Rough figures, taken from calculations and perturbed at random.

For a crystalline W3VN4 electrode on a-HfO2, interfacial oxygen 2 nm⁻² (remark: a learned potential made the glass; doubtful), the approximate r²SCAN with HSE06 band edges ΦBp is about 4.1 eV.
Next is the (Sr_Hf–Ti_Hf) defect complex in ferroelectric orthorhombic hafnium oxide (remark: the host may rearrange around Sr_Hf–Ti_Hf(+2); the host may rearrange around Sr_Hf–Ti_Hf(+1)), where approximate PBE0 puts the trap level Et − Ev (+1/+2) at about 0.7 eV.
What does approximate HSE06 give for the partitioning energy (bulk In0.5Ga0.5P minus bulk GaAs) of substitutional Se on the As or P site at the In0.5Ga0.5P/GaAs(001) heterointerface (1.56×10¹⁴ per cm²)? about 0.0 eV.
For reference, the approximate r2SCAN energy of the highest saddle point for an impurity jump for the Se–vacancy pair moving on the S sublattice in zinc-blende ZnS (net charge 0) (remark: The r2SCAN search in 64 sites also met a path whose top is at only about 2.9 eV; The lowest form's or the saddle's largest moves, in the smaller cell and then in HSE06, add up to over 0.8 Å, so HSE06's value is less sure) is about 2.47 eV.
Note that the approximate r²SCAN (Ansatz, on VASP's structure, k points: 4) energy of segregation from the bulk for a-Ti0.62(Si,Ge)0.38/Si0.5Ge0.5 (contact sample 2, dopant: Al on Ge, plane 3, site 4, NN: 3 Ge, 1 Si) is about -0.3 eV.
